According to ML-DFT (r2SCAN), amorphous FeNiB alloy (atomic ratio Fe:Ni:B = 53:36:11) (remark: a learned potential made the glass) has a mean coordination of 12.3.

At the ML-DFT (r2SCAN) level, Ru2RbO6 (space group No. 227) shows a rms Fermi velocity of 2.08 ×10⁵ m/s.

At the ML-DFT (r2SCAN) level, ReHSn (space group No. 107) shows a hole density of states mass of 1.93 m_e.

At the ML-r2SCAN+rVV10 level, Hf6Al4Li2RbN13 (space group No. 156) shows a Young's modulus of 242 GPa.

At the ML-r2SCAN+U shifted to the HSE06 gap level, WSc2Ca3O9 (space group No. 164) shows an onset of direct absorption at 1 per μm of 4.32 eV.

According to ML-r2SCAN+rVV10 and r2SCAN, Sc2SrTe4 (space group No. 122) has a largest longitudinal d of 8.5 pC/N.

According to ML-DFT (r2SCAN), GaMg3Rh2 (space group No. 15) has a states at Fermi level with spin-orbit coupling of 0.313 per eV per atom.

At the ML-DFT (r2SCAN) level, In10Mg3La3Ca5 (space group No. 160) shows an interband ε2 (5 eV) of 5.00.